Y6SnAs3S2 (C2/m, No. 12) was studied in ML-r²SCAN, where its enthalpy of formation equals -1.82 eV per atom.
dimanganese nitride (C2/m, No. 12) was studied in ML-r²SCAN, where its predicted bandgap energy equals 0.00 eV.
Within ML-r2SCAN+rVV10, Ga (010) deposited on rutile-structured ZnF2 (110) (remark: this method failed a lab check) is found to have an interfacial cleavage energy of 0.69 J/m2.
Within ML-HSE06, a (010)-oriented surface of CsBi2Cl7 (P-1, No. 2) (from the bulk band edges) is found to have an ionization potential of 7.69 eV.
Within ML-r²SCAN, Sr4ZnO5 (Pbcm, No. 57) (remark: without LO-TO splitting) is found to have a highest-frequency Γ mode without LO–TO splitting of 531 1/cm.
Within an ML model of a dielectric-dependent hybrid with spin–orbit coupling, the interface of β-(Al0.25Ga0.75)2O3 with β-Al0.25In0.25Ga1.5O3 on a (−201) β-Al1.25In0.25Ga0.5O3 substrate (remark: this method failed a lab check) is found to have a valence band lineup (β-Al0.5Ga1.5O3 measured from β-Al0.25In0.25Ga1.5O3) of -0.19 eV.
Within ML-r2SCAN+rVV10 with HSE06 band edges, the cubic ZnSe (111)B/rock-salt NiO (100) interface is found to have a valence band lineup (ZnSe measured from NiO) of 0.68 eV.
Within ML-HSE06, a (11-20)-oriented surface of Ba2HfGeO6 (P3m1, No. 156) (from the bulk band edges) is found to have an ionization potential of 7.15 eV.
ordered Mg0.5Zn0.5S (I-42d, No. 122) was studied in ML-r2SCAN+rVV10 (remark: without LO-TO splitting), where its highest-frequency Γ mode without LO–TO splitting equals 359 1/cm.
Within an ML model of the study of adsorption in HSE06 (starting from r2SCAN's structures), the (001) surface of Ba3SnO5 (I4/mcm) is found to have an adsorption energy E_ads of OH calculated with the HSE06 hybrid functional of 0.07 eV.
Sn3H11S9N6O6F5 (P-1, No. 2) was studied in ML-r2SCAN+rVV10, where its average electron effective mass equals 2.19 m₀.
the OsB2/In2AsP (001) interface was studied in ML-r2SCAN with HSE06 band edges (remark: this method failed a lab check), where its n-type SBH equals -0.11 eV.
a tetragonal CoPt (001)/monoclinic Mg3P2O8 (011) Schottky contact was studied in ML-r2SCAN+rVV10 with HSE06 band edges (remark: this method failed a lab check), where its n-type SBH equals 2.79 eV.
A (101)-oriented surface of La2PtO4 (I4/mmm, No. 139) was studied in ML-r²SCAN, where its WF equals 4.00 eV.
LaDySn5 (Cmmm, No. 65) was studied in ML-r²SCAN, where its shear elastic modulus equals 33.8 GPa.
A (0001)-oriented surface of RbDyTe2 (R-3m, No. 166) (from the bulk band edges) was studied in ML-HSE06 (remark: 4f levels left out), where its ionization potential equals 1.81 eV.
The (110) surface of LuMg3(AsO4)(SO4)3 (P-4m2) was studied in ML-r²SCAN, where its specific surface energy equals 0.65 J/m2.
Within ML-r²SCAN, SrAu2Cd5 (Immm, No. 71) is found to have an ωp of 5.55 eV.
Within ML-r²SCAN, the Cu3Pd/HfO2 interface (remark: a learned potential made the glass) is found to have an unrelaxed W_sep of 1.24 J/m2.
BaLi2O2 (P-3m1, No. 164) was studied in ML-r2SCAN+rVV10, where its enthalpy of formation equals -2.25 eV per atom.
Within ML-HSE06 with spin–orbit coupling, the interface of HgZnS (50% Hg) with InAlAs (56.25% In) on a (110) InP substrate (remark: this method failed a lab check) is found to have a conduction band lineup (In0.5625Al0.4375As measured from Hg0.5Zn0.5S) of 0.77 eV.
a-As-Si (34 at.% Si, balance As) was studied in ML-r2SCAN+rVV10 (remark: a learned potential made the glass), where its density (d) equals 3.98 g cm⁻³.
Within ML-r2SCAN+rVV10, Ca6SbTe3S2 (C2/m, No. 12) is found to have an ωp of 1.78 eV.
Within ML-r²SCAN, amorphous magnesium silicon lanthanum tantalum oxide (Mg0.52Si0.39La0.05Ta0.04O1.475) (remark: a learned potential made the glass) is found to have a predicted band gap including tail states of 4.24 eV.